Machine-learning estimates, not calculations

{"formula": "orthorhombic TaNi3(010)/rutile RuO2(101) stack", "xc": "ML-predicted r²SCAN+rVV10", "W_sep [J/m^2]": 4.09}
{"formula": "cubic Mo3Ge(100)/cubic TiIr3(100) stack", "xc": "ML-predicted r²SCAN+rVV10", "W_sep [J/m^2]": 4.7}
{"formula": "hexagonal HfB2(10-11)/γ-AgI(100) stack", "xc": "ML-predicted r²SCAN+rVV10", "remark": "this method failed a lab check: work of separation", "W_sep [J/m^2]": 1.12}
{"formula": "hexagonal Tc(10-10)/hcp Lu(10-10) stack", "xc": "ML-predicted r²SCAN+rVV10", "W_sep [J/m^2]": 4.16}
{"formula": "bcc Li(110)/trigonal TiSe2(0001) stack", "xc": "ML-predicted r²SCAN+rVV10", "W_sep [J/m^2]": 1.88}
{"formula": "cubic TaN(100)/tetragonal TiAl(001) stack", "xc": "ML-predicted r²SCAN+rVV10", "W_sep [J/m^2]": 4.01}
{"formula": "Fm-3m Co2MnAl(100) on Pm-3m ErMg(110)", "xc": "ML-predicted r²SCAN+rVV10", "W_sep [J/m^2]": 3.35}
{"formula": "tetragonal Nb3B2(110)/tetragonal Ni3P(101) stack", "xc": "ML-predicted r²SCAN+rVV10", "W_sep [J/m^2]": 4.51}
{"formula": "cubic Mo3Ga(111)/face-centered cubic Ag(110) stack", "xc": "ML-predicted r²SCAN+rVV10", "W_sep [J/m^2]": 2.95}
{"formula": "tetragonal TiH2(101)/hexagonal Mg(0001) stack", "xc": "ML-predicted r²SCAN+rVV10", "W_sep [J/m^2]": 1.79}
{"formula": "Pm-3m Fe4N(110) on I41/amd ScVO4(101)", "xc": "ML-predicted r²SCAN+rVV10", "remark": "this method failed a lab check: work of separation", "W_sep [J/m^2]": 1.78}
{"formula": "cubic Ta3Al2C(100)/fcc Pt(111) stack", "xc": "ML-predicted r²SCAN+rVV10", "W_sep [J/m^2]": 5.28}
{"formula": "rhombohedral Bi4Se3(0001)/fcc Rh(110) stack", "xc": "ML-predicted r²SCAN+rVV10", "W_sep [J/m^2]": 2.23}
{"formula": "tetragonal TiAl3(101)/rock-salt LiF(100) stack", "xc": "ML-predicted r²SCAN+rVV10", "remark": "this method failed a lab check: work of separation", "W_sep [J/m^2]": 0.43}
{"formula": "Pnma Cr3C2(001) on Cmcm Ta3N5(001)", "xc": "ML-predicted r²SCAN+rVV10", "remark": "this method failed a lab check: work of separation", "W_sep [J/m^2]": 3.36}
{"formula": "tetragonal MgH2(110)/cubic AgBr(110) stack", "xc": "ML-predicted r²SCAN+rVV10", "W_sep [J/m^2]": 0.56}
{"formula": "cubic AcH2(111)/cubic GaN(111)A stack", "xc": "ML-predicted r²SCAN+rVV10", "remark": "this method failed a lab check: work of separation", "W_sep [J/m^2]": 2.23}
{"formula": "hexagonal Pt2Si3(0001)/hexagonal ZnO(0001)A stack", "xc": "ML-predicted r²SCAN+rVV10", "remark": "this method failed a lab check: work of separation", "W_sep [J/m^2]": 3.57}
{"formula": "Al(001) deposited on Ti-terminated Ti5Si3(0001)", "xc": "ML-predicted r²SCAN+rVV10", "remark": "this method has passed no lab check, and failed one on pairs that react", "W_sep [J/m^2]": 3.05}
{"formula": "hexagonal BaAgSb(10-10)/β-Mg2V2O7(010) stack", "xc": "ML-predicted r²SCAN+rVV10", "W_sep [J/m^2]": 0.88}
{"formula": "Hf(0001) deposited on SrMoO4(001)", "xc": "ML-predicted r²SCAN+rVV10", "remark": "this method failed a lab check: a work of adhesion's change between two substrates", "W_sep [J/m^2]": 2.26}
{"formula": "Fm-3m Fe3Al(100) on Pm-3m PbTiO3(110)", "xc": "ML-predicted r²SCAN+rVV10", "remark": "this method failed a lab check: work of separation", "W_sep [J/m^2]": 2.28}
{"formula": "B2 PrMg(100)/cubic PtSn2(110) stack", "xc": "ML-predicted r²SCAN+rVV10", "W_sep [J/m^2]": 2.4}
{"formula": "Fm-3m BaSe(100) on Pm-3m Ca3PN(100)", "xc": "ML-predicted r²SCAN+rVV10", "W_sep [J/m^2]": 0.77}
{"formula": "tetragonal CuGaS2(103)/monoclinic Y2MoO6(110) stack", "xc": "ML-predicted r²SCAN+rVV10", "W_sep [J/m^2]": 1.02}
{"formula": "cubic RuS2(100)/cubic Cs2TeBr6(100) stack", "xc": "ML-predicted r²SCAN+rVV10", "W_sep [J/m^2]": 0.31}
{"formula": "fcc Ac(110)/hexagonal AuSn(10-11) stack", "xc": "ML-predicted r²SCAN+rVV10", "W_sep [J/m^2]": 2.55}
{"formula": "tetragonal Sn(110)/cubic V3Sb(110) stack", "xc": "ML-predicted r²SCAN+rVV10", "W_sep [J/m^2]": 3.7}
{"formula": "hexagonal Cd(10-10)/monoclinic V2Se9(110) stack", "xc": "ML-predicted r²SCAN+rVV10", "remark": "this method failed a lab check: work of separation", "W_sep [J/m^2]": 0.86}
{"formula": "cubic YB12(100)/HfO2(010) [Pbca] stack", "xc": "ML-predicted r²SCAN+rVV10", "remark": "this method failed a lab check: work of separation", "W_sep [J/m^2]": 2.8}
{"formula": "tetragonal Ta3B2(111)/tetragonal KrF2(112) stack", "xc": "ML-predicted r²SCAN+rVV10", "remark": "this method failed a lab check: work of separation", "W_sep [J/m^2]": 6.61}
{"formula": "cubic SiGe(110)/chalcopyrite AgAlTe2(101) stack", "xc": "ML-predicted r²SCAN+rVV10", "W_sep [J/m^2]": 1.13}